At the ML-RPBE level, the Hf2Zr2N3(10-14) surface [R-3m] shows an adsorption energy of N by RPBE of -2.62 eV.

According to ML-RPBE, the PrRh4B4(001) surface [P4_2/nmc] has an adsorption energy of CH3 by RPBE of 0.46 eV.

According to ML-RPBE, the (20-1) surface of RhPd2Ba4 [C2/m] has an adsorption energy of H by RPBE of -0.45 eV.

According to an ML model of the study of adsorption in HSE06+D4 (starting from r2SCAN's structures), the IrZn3(10-10) surface [P6_3/mmc] has an adsorption energy of F by HSE06+D4 of -0.59 eV.

At the ML-RPBE level, the (10-13) surface of RuNb4S4 [P-3m1] shows an adsorption energy of H by RPBE of -0.40 eV.

At the ML-RPBE level, the Fe13Pd2Si4(010) surface [Cmcm] shows an adsorption energy of H by RPBE of -0.18 eV.

According to ML-r2SCAN, the CoPt5(010) surface [Cmmm] has an adsorption energy of H by r2SCAN of -0.57 eV.

At the ML-RPBE level, the (001) surface of Zn2HgAs4PbO14 [Pmmn] shows an adsorption energy of H by RPBE of 0.10 eV.

At the ML model of the study of adsorption in HSE06 (starting from r2SCAN's structures) level, the (01-14) surface of Pr2O3 [P-3m1] shows an adsorption energy of C by HSE06 of 4.75 eV.

At the ML-RPBE level, the WCrB4(001) surface [Pmma] shows an adsorption energy of C by RPBE of 1.31 eV.

At the ML-RPBE level, the CrPt7(0001) surface [P-6m2] shows an adsorption energy of H by RPBE of -0.39 eV.

According to an ML model of the study of adsorption in HSE06 (starting from r2SCAN's structures), the Pd8Si(2-1-11) surface [P-31m] has an adsorption energy of CO by HSE06 of -1.93 eV.

According to ML-RPBE, the TaIrFe2(112) surface [I4/mmm] has an adsorption energy of O by RPBE of -1.26 eV.

According to ML-r2SCAN, the Nb15CoB16(010) surface [Cmm2] has an adsorption energy of CO by r2SCAN of -3.04 eV.

According to ML-r2SCAN, the KSi2Sn(100) surface [Pnn2] has an adsorption energy of OH by r2SCAN of -1.43 eV.

According to ML-RPBE, the Nb2VRu3(10-10) surface [P6_3/mmc] has an adsorption energy of CH3 by RPBE of 0.06 eV.

At the ML-RPBE level, the (010) surface of Pd3Te4 [C2/m] shows an adsorption energy of OOH by RPBE of 4.34 eV.

At the ML-RPBE level, the (20-23) surface of FeCuHg2 [P63/mmc] shows an adsorption energy of H by RPBE of 0.03 eV.

At the ML-RPBE level, the (010) surface of SrLu2N3 [Immm] shows an adsorption energy of O by RPBE of 0.24 eV.

At the ML-RPBE level, the (010) surface of Er3Ru2ZnIr2 [Cmcm] shows an adsorption energy of N by RPBE of -0.75 eV.

According to ML-BEEF-vdW, on RPBE's structures, the La5Ni3Te4C3N(001) surface [Pmmn] has an adsorption energy of CO by BEEF-vdW of -0.58 eV.

At the ML model of the study of adsorption in HSE06+D4 (starting from r2SCAN's structures) level, the (113) surface of Ta5Mo4Co [P4/mmm] shows an adsorption energy of H by HSE06+D4 of -1.16 eV.

According to ML-RPBE, the (0001) surface of PdCuC [P3m1] has an adsorption energy of N by RPBE of 1.23 eV.

At the ML model of the study of adsorption in HSE06 (starting from r2SCAN's structures) level, the La4GaIr3Pt(01-12) surface [P-3] shows an adsorption energy of H by HSE06 of -0.81 eV.

At the ML-r2SCAN level, the MnBa(101) surface [P4/mmm] shows an adsorption energy of O by r2SCAN of -2.36 eV.

According to ML-BEEF-vdW, on RPBE's structures, the Ti2SbSe(10-14) surface [R-3m] has an adsorption energy of CH3 by BEEF-vdW of 0.69 eV.

According to ML-r2SCAN, the Cr3InNiSn3Te3(120) surface [Amm2] has an adsorption energy of N by r2SCAN of 0.03 eV.

According to ML-RPBE, the Sr2RhGa(0001) surface [R3m] has an adsorption energy of N by RPBE of -0.11 eV.

According to ML-RPBE, the Fe2Co2Ga(0001) surface [R-3m] has an adsorption energy of CH3 by RPBE of 0.72 eV.

At the ML-r2SCAN level, the Mn2Pd6B(100) surface [P4/mmm] shows an adsorption energy of COOH by r2SCAN of -1.29 eV.

According to ML-RPBE, the K3Ge2(110) surface [P4/mbm] has an adsorption energy of C by RPBE of 3.66 eV.

At the ML model of the study of adsorption in HSE06 (starting from r2SCAN's structures) level, the Pt8Cu3Rh5(01-12) surface [R-3m] shows an adsorption energy of S by HSE06 of -2.04 eV.